These calculated values have been blurred a little, so none is exact.

Density functional theory with approximate r2SCAN+rVV10 with HSE06 band edges puts the electron barrier from the bottom layer into the top layer for a vertical ZrSeS/PtSeTe heterostructure of monolayers (remark: unreliable, as it has next to no gap) at about -1.07 eV.
Approximate r2SCAN+rVV10 with HSE06 band edges electron barrier from the bottom layer into the top layer for a vertical InSe/MoSeTe heterostructure of monolayers: -0.79 eV.
For a vertical In2Se3-tet/MoSSe heterostructure of monolayers, approximate r2SCAN+rVV10 with HSE06 band edges gives the electron barrier from the bottom layer into the top layer as -0.49 eV.
With exchange and correlation described by approximate r2SCAN+rVV10 with HSE06 band edges, the electron barrier from the bottom layer into the top layer for a vertical AlOCl/PtSe₂ heterostructure of monolayers is about 2.34 eV.
With exchange and correlation described by approximate r2SCAN+rVV10 with HSE06 band edges, the electron barrier from the bottom layer into the top layer for a vertical PtSeTe/Mo₀.₇₅W₀.₂₅Se₂ heterostructure of monolayers is about -0.12 eV.
For a vertical Mo₀.₂₅W₀.₇₅S₂/HfSSe heterostructure of monolayers, the electron barrier from the bottom layer into the top layer expected from approximate r2SCAN+rVV10 with HSE06 band edges is about 1.34 eV.
The entry for a vertical LaOBr/SnS heterostructure of monolayers records the approximate r2SCAN+rVV10 with HSE06 band edges electron barrier from the bottom layer into the top layer as 0.02 eV.
Checked the approximate r2SCAN+rVV10 with HSE06 band edges electron barrier from the bottom layer into the top layer for In2Se3-tet on PtSSe and got -0.2 eV.
In the case of a vertical MoSeTe/ZnPS₃ heterostructure of monolayers, the electron barrier from the bottom layer into the top layer from approximate r2SCAN+rVV10 with HSE06 band edges is about 0.00 eV.
Our approximate r2SCAN+rVV10 with HSE06 band edges estimate of the electron barrier from the bottom layer into the top layer for a vertical BiTeCl/MoTe₂ heterostructure of monolayers (remark: unreliable, as it has next to no gap) is about -1.9 eV.
Our approximate r2SCAN+rVV10 with HSE06 band edges estimate of the electron barrier from the bottom layer into the top layer for a vertical PbO/Mo₀.₂₅W₀.₇₅Te₂ heterostructure of monolayers is about 1.59 eV.
This section concerns a vertical PbBi₂Te₄/Bi₂Te₂S heterostructure of monolayers, whose electron barrier from the bottom layer into the top layer in approximate r2SCAN+rVV10 with HSE06 band edges is -0.25 eV.
The short answer is that the approximate r2SCAN+rVV10 with HSE06 band edges electron barrier from the bottom layer into the top layer for a vertical arsenene/SnS₂ heterostructure of monolayers is 1.0 eV.
The approximate r2SCAN+rVV10 with HSE06 band edges data give the electron barrier from the bottom layer into the top layer for a vertical TeO₂/ZrNI heterostructure of monolayers as 1.40 eV.
[approximate r2SCAN+rVV10 with HSE06 band edges] The electron barrier from the bottom layer into the top layer for a vertical MoSi₂N₄/PtTeS heterostructure of monolayers is about 1.4 eV.
Our approximate r2SCAN+rVV10 with HSE06 band edges estimate of the electron barrier from the bottom layer into the top layer for a vertical GaS/Mo₀.₇₅W₀.₂₅Se₂ heterostructure of monolayers is 0.20 eV.
Note that the approximate r2SCAN+rVV10 with HSE06 band edges electron barrier from the bottom layer into the top layer for a vertical ZrSe₂/Mo₀.₂₅W₀.₇₅Te₂ heterostructure of monolayers (remark: unreliable, as it has next to no gap) is about -0.69 eV.
Within the approximate r2SCAN+rVV10 with HSE06 band edges approximation, the electron barrier from the bottom layer into the top layer for a vertical WSe₂/TiNBr heterostructure of monolayers (remark: unreliable, as it has next to no gap) takes the value about 2.10 eV.
